Values estimated by a neural network

Ti4Pd5Al (P4/mmm) | ML-r²SCAN | estimated energy gap: 0.00 eV
In0.125Al0.5Ga0.375P/GaAs heterostructure, strained to In0.8125Ga0.1875As (110) | ML-HSE06 + spin-orbit coupling (remark: this method failed a lab check) | valence-band offset (In0.125Al0.5Ga0.375P minus GaAs): -0.50 eV
Ba5O4Te (Cmmm) | ML-r²SCAN | average electron effective mass: 0.57 m0
Ca4Bi2O (I4/mmm), interstitial Ar | an ML model of the study of a defect (r2SCAN+rVV10, against HSE06's band edges) (remark: further charges may be stable) | E_f(defect) at E_F = (E_V + E_C)/2 for the most favorable chemical potentials: 2.61 eV
YbPtH2 (P4/mmm) | ML-r²SCAN | ΔE_f: -0.76 eV atom⁻¹
BeZnS2 (Pna21), S antisite on the Zn site | ML-DD-RSH-CAM (remark: further charges may be stable) | E(+1/0) - E_VBM: 1.32 eV
Ba5Bi3F19 (R3m) | ML-r²SCAN | ΔE_f: -3.48 eV atom⁻¹
HgS (P3221), S-site Pt, at the allowed chemical potentials that minimize its formation energy | ML-r2SCAN+rVV10 with HSE06 band edges (remark: further charges may be stable) | formation energy (E_F = E_g/2): 1.81 eV
Al11O15N (P1) | ML-r2SCANh | high-frequency dielectric constant: 3.00
GdMoB4 (Pbam) | ML-r²SCAN | mean κ_lat at 300 K with no phonon–isotope scattering (r2SCAN phonon BTE): 39 W m-1 K-1
Be3Hf on amorphous HfO2 with 4.5 O/nm² between them | ML-r²SCAN (remark: a learned potential made the glass; this method failed a lab check) | effective work function (EWF): 3.60 eV
P42/mnm TiO2(100) on Fm-3m SnF3(111) | ML-r2SCAN+rVV10 with HSE06 band edges | valence-band offset (TiO2 minus SnF3): -0.57 eV
Fm-3m KBr(100) on R3m MoS2(0001) | ML-r2SCAN+rVV10 with HSE06 band edges | valence-band offset (KBr minus MoS2): -1.00 eV
rhombohedral Ni3C(01-12)/cubic InSb(110) | ML-r2SCAN+rVV10 with HSE06 band edges (remark: this method failed a lab check) | barrier height Φ_Bn: -0.17 eV
Au6CuAl5 (Pnnm) | ML-r²SCAN | estimated energy gap: 0.00 eV
amorphous S45Hf31Zn24 oxide | ML-r²SCAN (remark: a learned potential made the glass) | ε_s: 8.8